Estimates for ideal, clean interfaces

Nb₂Se(001) [C2/m]/Rh(110) [Fm3̄m] junction | ML-predicted r²SCAN+rVV10 | work of separation 2.7 J/m²
RbLuSe₂(0001) [R3̄m]/Li₂Se(111) [Fm3̄m] junction | ML-predicted r²SCAN+rVV10 | work of separation 0.3 J/m²
Cr₂AlC(101̄0) [P6₃/mmc]/LaGa₂(0001) [P6/mmm] junction | ML-predicted r²SCAN+rVV10 | work of separation 1.9 J/m²
Fm-3m Rh(111) on P6222 NbGe2(0001) | ML-predicted r²SCAN+rVV10 | work of separation 4.5 J/m²
Pm-3n Mo3Ge(111) on Fm-3m TbN(100) | ML-predicted r²SCAN+rVV10 (remark: this method failed a lab check: work of separation) | work of separation 2.8 J/m²
Pt3Sn(111) on Si-ended La2SiO5(010) (X1 oxyorthosilicate structure) | ML-predicted r²SCAN+rVV10 (remark: this method failed a lab check: a work of adhesion's change between two substrates) | work of separation 0.9 J/m²
I4/mcm Mo2B(101) on P63/mmc Ti3AlC2(0001) | ML-predicted r²SCAN+rVV10 | work of separation 4.7 J/m²
Pnma MgB4(100) on P63/mmc LaSeF(0001) | ML-predicted r²SCAN+rVV10 | work of separation 1.1 J/m²
HfMo₂(111) [Fd3̄m]/PdTe₂(0001) [P3̄m1] junction | ML-predicted r²SCAN+rVV10 | work of separation 2.9 J/m²
Ag(111) on a NbC(110) (rock salt structure) substrate | ML-predicted r²SCAN+rVV10 (remark: this method has passed no lab check, and failed one on pairs that react) | work of separation 2.6 J/m²
Mo₂B(001) [I4/mcm]/LaSF(101) [P4/nmm] junction | ML-predicted r²SCAN+rVV10 (remark: this method failed a lab check: work of separation) | work of separation 2 J/m²
Mo₃Ge(100) [Pm3̄n]/Ca₂Si(001) [Pnma] junction | ML-predicted r²SCAN+rVV10 (remark: this method failed a lab check: work of separation) | work of separation 2.3 J/m²